Machine-learning estimates, not calculations

Q: What does estimated DFT-HSE06 give for a silver-on-zinc substitution paired with a carbon-on-zinc substitution in zinc oxide (ZnO)?
A: The binding energy (positive if they attract) (Fermi level at mid-gap) is 1.51 eV.